# Learned estimates of DFT results for materials that may not exist

[ML-r²SCAN] Sn5Pt12 [Fm-3m]: formation energy = -0.36 eV/atom
[ML-r²SCAN] KTaO2F [P-43m]: formation energy = -2.91 eV/atom